Machine-learning estimates, not calculations

Crystal, Theory, Remark, Interfacial work of separation [J m⁻²]
P-AuBr(001)/tetragonal NiF2(100) junction, ML-estimated r2SCAN+rVV10, -, 0.2
hexagonal PtSb(10-10)/cubic KZnF3(100) junction, ML-estimated r2SCAN+rVV10, this method failed a lab check: work of separation, 0.4